Values estimated by a neural network for materials that may not exist (not calculations):

When an amorphous SiO2–HfO2 dielectric stack incorporating an interlayer of molybdenum oxide is calculated with ML-r²SCAN (remark: a learned potential made the glass; this method failed a lab check; the HfO2 is largely crystalline), the threshold shift is -0.245 V. When a-SiO2/a-HfO2 (oxide layer: 50% Mg + 50% Mo) is calculated with ML-r²SCAN (remark: a learned potential made the glass; this method failed a lab check; the HfO2 is largely crystalline), the threshold shift is -0.234 V. We ran ML-r²SCAN on a-SiO2/a-HfO2 (oxide layer: 50% In + 50% Th) (remark: a learned potential made the glass; this method failed a lab check; the HfO2 is largely crystalline) and found that its threshold shift is -0.214 V. When a-SiO2/a-HfO2 (oxide layer: 50% Ge + 50% Sn) is calculated with ML-r²SCAN (remark: a learned potential made the glass; this method failed a lab check; the HfO2 is largely crystalline), the threshold shift is -0.062 V. We ran ML-r²SCAN on a-SiO2/a-HfO2 (oxide layer: 75% P + 25% Mo) (remark: a learned potential made the glass; this method failed a lab check; the HfO2 is largely crystalline) and found that its threshold shift is -0.457 V. We ran ML-r²SCAN on a-SiO2/a-HfO2 (oxide layer: 50% Rb + 50% Sn) (remark: a learned potential made the glass; this method failed a lab check; the HfO2 is largely crystalline) and found that its threshold shift is -1.112 V. We ran ML-r²SCAN on a-SiO2/a-HfO2 (oxide layer: 75% Ce + 25% Ac) (remark: a learned potential made the glass; this method failed a lab check; the HfO2 is largely crystalline) and found that its threshold shift is -0.512 V. We ran ML-r²SCAN on a-SiO2/a-HfO2 (oxide layer: 75% Tb + 25% Mg) (remark: a learned potential made the glass; this method failed a lab check; the HfO2 is largely crystalline) and found that its threshold shift is -0.408 V. We ran ML-r²SCAN on a-SiO2/a-HfO2 (oxide layer: 75% Yb + 25% Ge) (remark: a learned potential made the glass; this method failed a lab check; the HfO2 is largely crystalline) and found that its threshold shift is -0.212 V. When a-SiO2/a-HfO2 (oxide layer: 50% Lu + 50% Ra) is calculated with ML-r²SCAN (remark: a learned potential made the glass; this method failed a lab check; the HfO2 is largely crystalline), the threshold shift is -0.687 V. When a-SiO2/a-HfO2 (oxide layer: 75% Ce + 25% Mo) is calculated with ML-r²SCAN (remark: a learned potential made the glass; this method failed a lab check; the HfO2 is largely crystalline), the threshold shift is -0.474 V. When a-SiO2/(Al,Ti)Ox/a-HfO2 (interlayer with Al:Ti = 50:50 and 10.9×10¹⁴ cations cm⁻²) is calculated with ML-r²SCAN (remark: a learned potential made the glass; this method failed a lab check; the HfO2 is largely crystalline), the threshold shift is 0.081 V.